# Neural-network predictions for real and hypothetical materials

1. Al2GaF9 in P-3m1: ML-r²SCAN+U and HSE06 static k value 4.9
2. CaBiScHfS6 in Pc: ML-HSEsol static k value 31
3. CsDyZnSe3 in Cmcm: ML-r²SCAN and r²SCAN+rVV10 static k value 11
4. SrSiN2 in Pna2_1: ML-r2SCAN static k value 13
5. Tl2RaO4 in I4/m: ML-r²SCANh static k value 16
6. TiO(SO4) in P2_12_12_1: ML-PBEsol static k value 20
7. Ca5Ir2O10 in C222_1: ML-PBEsol+U static k value 19
8. PbTi2O6 in C2/m: ML-r²SCAN0 static k value 29
9. SrZnGe2O6 in C2/c: ML-r²SCAN+U, with HSE06's ε∞ static k value 10
10. Nb2P4O15 in P2_1: ML-r2SCAN static k value 8
11. Na2NiAsO4 in P1: ML-r2SCAN static k value 8
12. CsO3 in Imm2: ML-r²SCAN+U, with HSE06's ε∞ static k value 5.2